Machine-learning estimates, not calculations

wurtzite GaN, Y_Ga-Co_i pair; surrogate HSE06; binding energy associated with Y_Ga(0) + Co_i(+1) → Y_Ga–Co_i(+1): 0.23 eV
bulk 2H-WSe2, Sn substituting for W directly beside Te at a site normally held by Se; estimated HSE06; binding energy of the -1 complex: -0.05 eV
monoclinic ZrO2 (P21/c), Te substituting for O as a nearest neighbour of the Re-on-Zr substitution; ML-HSE06; binding energy (positive if they attract) (Re_Zr(+1) + Te_O(0) → Re_Zr–Te_O(+1)): 0.76 eV
zinc-blende GaAs, Al on Ga's site next to Zn on Ga's site; ML-HSE06; binding energy (Fermi level at the conduction band's bottom): 0 eV
zinc-blende ZnSe (F-43m), C on Se's site next to interstitial F; estimated HSE06; binding energy for C_Se(-1) + F_i(-1) → C_Se–F_i(-2): -0.04 eV
β-Si3N4 (P63/m), one O atom in place of a host N atom adjacent to the Re-on-Si substitution; ML-estimated HSE06; energy lowering upon pairing, O_N(+1) + Re_Si(0) → O_N–Re_Si(+1): 0.57 eV
fluorite CaF2, Ag on Ca's site next to interstitial Cr; surrogate HSE06; energy released by the reaction Ag_Ca(0) + Cr_i(+3) → Ag_Ca–Cr_i(+3): 0.64 eV
rutile SnO2, Ge_Sn-Ta_Sn pair; ML-estimated HSE06; energy released by the reaction Ge_Sn(+1) + Ta_Sn(+1) → Ge_Sn–Ta_Sn(+2): -0.2 eV
monoclinic HfO2, La on Hf's site next to interstitial F; surrogate HSE06; energy released by the reaction La_Hf(-1) + F_i(-1) → La_Hf–F_i(-2): 0.43 eV
α-quartz GeO2, first-neighbour pair formed by the H_i defect and the Ba_Ge substitutional defect; surrogate HSE06; complex binding energy for total charge +2: 0.98 eV
4H-SiC, Pt_Si substitution next to interstitial silicon; ML-predicted HSE06; energy released by the reaction Pt_Si(-2) + Si_i(0) → Pt_Si–Si_i(-2): 2.95 eV
2H-WS2, 1NN complex of the Ge_W substitutional defect with the Ti-on-W substitution; ML-HSE06; neutral-state association energy: 0 eV
β-Ga2O3 (C2/m), nearest-neighbour pair of an interstitial Cu atom and the C-on-O substitution; estimated HSE06; binding energy in the neutral charge state: 1.61 eV
bulk 2H-MoS2, F at a site normally held by S paired with the Ca_Mo substitutional defect at nearest-neighbour distance; ML-predicted HSE06; binding energy (positive if they attract) (between neutral defects): 2.29 eV
cubic diamond (C), complex of an As atom occupying a C site and Bi in place of one C atom; ML-estimated HSE06; binding energy (positive if they attract) (As_C(0) + Bi_C(-1) → As_C–Bi_C(-1)): 0.87 eV
alpha-quartz SiO2 (P3221), C on the Si sublattice and the Sc_Si substitutional defect side by side; ML-estimated HSE06; binding energy of the neutral pair: 1.47 eV
α-Al2O3, Fe replacing an Al atom paired with an extra, interstitial Be atom; surrogate HSE06; neutral complex dissociation energy: 3.21 eV
Si-I, nearest-neighbour pair of an interstitial Co atom and the Au-on-Si substitution; ML-HSE06; pair binding energy (Au_Si(-1) + Co_i(+1) → Au_Si–Co_i(0)): 1.04 eV
InGaZnO4 (P2/m), nearest-neighbour configuration of one F atom in place of a host O atom and one Ta atom in place of a host Zn atom, an ordered alloy; ML-predicted HSE06; complex binding energy with E_F at the valence band's top: -1.02 eV
Hf0.5Zr0.5O2 in hafnia's polar orthorhombic form, with Hf and Zr in alternate (001) planes, C on the Zr site next to a Sb atom occupying a Zr site; surrogate HSE06; binding energy (positive if they attract) (C_Zr(+1) + Sb_Zr(+1) → C_Zr–Sb_Zr(+2)): 0.41 eV
rock-salt MgO, one H atom in an interstitial position immediately neighbouring the Cu interstitial; ML-HSE06; binding energy evaluated at the conduction band's bottom: 0.18 eV
h-BN (P63/mmc), vacancy on the nitrogen site beside scandium replacing a boron atom; estimated HSE06; binding energy (positive if they attract) (between neutral defects): 3.5 eV
bixbyite In2O3, substitutional Mo on the In site and the Na interstitial side by side; ML-predicted HSE06; binding energy (positive if they attract) (Fermi level at the conduction band's bottom): -0.32 eV
zinc-blende GaSb (F-43m), substitutional P on the Ga site immediately neighbouring substitutional Te on the Sb site; ML-estimated HSE06; neutral-state association energy: 0.55 eV